formula & space group & theory & formation enthalpy [eV per atom] \\
\hline
orthorhombic Sn15Au48Pt & No. 42 & ML-DFT (r2SCAN) & 0.0 \\
triclinic Mn2V3WAs6O24 & No. 1 & ML-r²SCAN+U & -1.8 \\
monoclinic Sn3Pd2Mg4 & No. 12 & ML-DFT (r2SCAN) & -0.4 \\
SrCa4La3Zn16 & P-6m2 & ML-DFT (r2SCAN) & -0.3 \\
orthorhombic ZnPt3Ca3 & No. 63 & ML-DFT (r2SCAN) & -0.9 \\
triclinic NiZnY2Se5 & No. 1 & ML-r²SCAN+rVV10 & -1.4 \\
Cu2MoO5 & Pnma & ML-DFT (r2SCAN) & -1.4 \\
tetragonal BiAl2Ca5 & No. 140 & ML-DFT (r2SCAN) & -0.5 \\